Approximate values from a learned model for possibly hypothetical materials.

## BaSn0.5Ti0.5O3/KNbO3, (001) orientation, at the in-plane lattice constant of PbZr0.75Sn0.25O3
an ML model of a dielectric-dependent hybrid + spin-orbit coupling results
remark: this method failed a lab check
valence band offset ΔEv (positive if lower in KNbO3): -0.37 eV

## β-AlIn0.5Ga0.5O3/β-Al1.25In0.5Ga0.25O3, (010) orientation, at the in-plane lattice constant of β-Al0.5Ga1.5O3
an ML model of a dielectric-dependent hybrid + spin-orbit coupling results
remark: this method failed a lab check
valence band offset ΔEv (positive if lower in β-Al1.25In0.5Ga0.25O3): 0.11 eV

## β-Al0.25In0.5Ga1.25O3/β-Al1.5In0.25Ga0.25O3, (−201) orientation, at the in-plane lattice constant of β-Al0.5Ga1.5O3
an ML model of a dielectric-dependent hybrid + spin-orbit coupling results
remark: this method failed a lab check
valence band offset ΔEv (positive if lower in β-Al1.5In0.25Ga0.25O3): 0.60 eV

## KTa0.75Nb0.25O3/YLuO3, (001) orientation, at the in-plane lattice constant of KNbO3
an ML model of a dielectric-dependent hybrid + spin-orbit coupling results
remark: this method failed a lab check
valence band offset ΔEv (positive if lower in YLuO3): -0.35 eV

## KNbO3/KTa0.5Nb0.5O3 on BaTiO3(001)
an ML model of a dielectric-dependent hybrid + spin-orbit coupling results
remark: this method failed a lab check
valence band offset ΔEv (positive if lower in KTa0.5Nb0.5O3): 0.10 eV

## β-Al1.25Ga0.75O3/β-Ga2O3 on β-Al0.75Ga1.25O3(−201)
an ML model of a dielectric-dependent hybrid + spin-orbit coupling results
remark: this method failed a lab check
valence band offset ΔEv (positive if lower in β-Ga2O3): -0.31 eV

## KNbO3/CaSn0.75Ge0.25O3, (001) orientation, at the in-plane lattice constant of KTa0.5Sb0.5O3
an ML model of a dielectric-dependent hybrid + spin-orbit coupling results
remark: this method failed a lab check
valence band offset ΔEv (positive if lower in CaSn0.75Ge0.25O3): 0.66 eV

## β-Al1.5Ga0.5O3/β-Al0.5In0.25Ga1.25O3, (001) orientation, at the in-plane lattice constant of β-Al0.25Ga1.75O3
an ML model of a dielectric-dependent hybrid + spin-orbit coupling results
remark: this method failed a lab check
valence band offset ΔEv (positive if lower in β-Al0.5In0.25Ga1.25O3): -0.35 eV

## PbGeO3/NaSbO3, (001) orientation, at the in-plane lattice constant of Ba0.5Pb0.5TiO3
an ML model of a dielectric-dependent hybrid + spin-orbit coupling results
remark: this method failed a lab check
valence band offset ΔEv (positive if lower in NaSbO3): 1.46 eV

## β-In0.5Ga1.5O3/β-Al1.25In0.5Ga0.25O3, (010) orientation, at the in-plane lattice constant of β-AlGaO3
an ML model of a dielectric-dependent hybrid + spin-orbit coupling results
remark: this method failed a lab check
valence band offset ΔEv (positive if lower in β-Al1.25In0.5Ga0.25O3): 0.21 eV

## AgTaO3/SrZr0.25Ge0.75O3 on KTa0.75Sb0.25O3(001)
an ML model of a dielectric-dependent hybrid + spin-orbit coupling results
remark: this method failed a lab check
valence band offset ΔEv (positive if lower in SrZr0.25Ge0.75O3): 0.48 eV

## β-Al1.5Ga0.5O3/β-Al1.25Ga0.75O3 on β-LuGaO3(001)
an ML model of a dielectric-dependent hybrid + spin-orbit coupling results
remark: this method failed a lab check
valence band offset ΔEv (positive if lower in β-Al1.25Ga0.75O3): -0.10 eV

## AgNbO3/PbTiO3, (001) orientation, at the in-plane lattice constant of LaGaO3
an ML model of a dielectric-dependent hybrid + spin-orbit coupling results
remark: this method failed a lab check
valence band offset ΔEv (positive if lower in PbTiO3): -0.24 eV

## PbZr0.5Ti0.5O3/Ba0.5Pb0.5HfO3, (001) orientation, at the in-plane lattice constant of KNbO3
an ML model of a dielectric-dependent hybrid + spin-orbit coupling results
remark: this method failed a lab check
valence band offset ΔEv (positive if lower in Ba0.5Pb0.5HfO3): 0.42 eV

## CaZrO3/BaTiO3, (001) orientation, at the in-plane lattice constant of SrTiO3
an ML model of a dielectric-dependent hybrid + spin-orbit coupling results
remark: this method failed a lab check
valence band offset ΔEv (positive if lower in BaTiO3): -0.77 eV

## PbSnO3/LaAlO3, (001) orientation, at the in-plane lattice constant of SrTiO3
an ML model of a dielectric-dependent hybrid + spin-orbit coupling results
remark: this method failed a lab check
valence band offset ΔEv (positive if lower in LaAlO3): 0.60 eV

## Ba0.5Pb0.5Hf0.75Ti0.25O3/La0.5Bi0.5Al0.25Sc0.75O3, (001) orientation, at the in-plane lattice constant of LaAl0.25Sc0.75O3
an ML model of a dielectric-dependent hybrid + spin-orbit coupling results
remark: this method failed a lab check
valence band offset ΔEv (positive if lower in La0.5Bi0.5Al0.25Sc0.75O3): -0.18 eV

## La0.5Bi0.5Ga0.5Y0.5O3/BaHf0.25Ti0.75O3, (001) orientation, at the in-plane lattice constant of SrZrO3
an ML model of a dielectric-dependent hybrid + spin-orbit coupling results
remark: this method failed a lab check
valence band offset ΔEv (positive if lower in BaHf0.25Ti0.75O3): 0.56 eV

## β-AlGaO3/β-Al0.75In0.25GaO3, (001) orientation, at the in-plane lattice constant of β-Al0.5Ga1.5O3
an ML model of a dielectric-dependent hybrid + spin-orbit coupling results
remark: this method failed a lab check
valence band offset ΔEv (positive if lower in β-Al0.75In0.25GaO3): -0.11 eV

## Ba0.5Pb0.5Hf0.5Ti0.5O3/Ba0.5Pb0.5Hf0.25Ti0.75O3 on CaZr0.5Ge0.5O3(001)
an ML model of a dielectric-dependent hybrid + spin-orbit coupling results
remark: this method failed a lab check
valence band offset ΔEv (positive if lower in Ba0.5Pb0.5Hf0.25Ti0.75O3): -0.07 eV

## KNbO3/KTa0.5Sb0.5O3, (001) orientation, at the in-plane lattice constant of LaGa0.25Sc0.75O3
an ML model of a dielectric-dependent hybrid + spin-orbit coupling results
remark: this method failed a lab check
valence band offset ΔEv (positive if lower in KTa0.5Sb0.5O3): 0.52 eV

## β-Al1.5Ga0.5O3/β-Al1.25Ga0.75O3, (001) orientation, at the in-plane lattice constant of β-Ga2O3
an ML model of a dielectric-dependent hybrid + spin-orbit coupling results
remark: this method failed a lab check
valence band offset ΔEv (positive if lower in β-Al1.25Ga0.75O3): -0.08 eV

## SrHfO3/SrHf0.25Ti0.75O3, (001) orientation, at the in-plane lattice constant of SrZr0.5Hf0.5O3
an ML model of a dielectric-dependent hybrid + spin-orbit coupling results
remark: this method failed a lab check
valence band offset ΔEv (positive if lower in SrHf0.25Ti0.75O3): -0.75 eV

## β-In0.5Ga1.5O3/β-Al1.25In0.25Ga0.5O3, (001) orientation, at the in-plane lattice constant of β-Al1.25In0.5Ga0.25O3
an ML model of a dielectric-dependent hybrid + spin-orbit coupling results
remark: this method failed a lab check
valence band offset ΔEv (positive if lower in β-Al1.25In0.25Ga0.5O3): 0.33 eV